Values estimated by a neural network for materials that may not exist (not first-principles results)

ML-HSE06 + spin-orbit coupling gives the junction between Hg$_{0.375}$Cd$_{0.625}$S$_{0.3125}$Te$_{0.6875}$ and ZnCdTe (Zn fraction 0.3125), (110) orientation, at the in-plane lattice constant of CdSe$_{0.6875}$Te$_{0.3125}$ (remark: this method failed a lab check) a hole barrier from the first layer into the second of -0.1 eV.
ML-HSE06 + spin-orbit coupling predicts that Al0.8125Ga0.1875As/In0.1875Al0.75Ga0.0625P on InP(001) (remark: this method failed a lab check) has a hole barrier from the first layer into the second of 0.3 eV.
ML-HSE06 + spin-orbit coupling gives the junction between ZnSe and CdMgS (Cd fraction 0.6875), (001) orientation, at the in-plane lattice constant of HgSe (remark: this method failed a lab check) a hole barrier from the first layer into the second of 0.8 eV.
ML-HSE06 + spin-orbit coupling gives the junction between MgTe and CdMgTe (Cd fraction 0.125), (001) orientation, at the in-plane lattice constant of MgTe (remark: this method failed a lab check) a hole barrier from the first layer into the second of -0.1 eV.